Calculated results with some random noise added

When Ta_Hf–Si_Hf in monoclinic HfO₂ is calculated with approximate HSE06, the transition level below conduction band (+1/0) is 1.15 eV.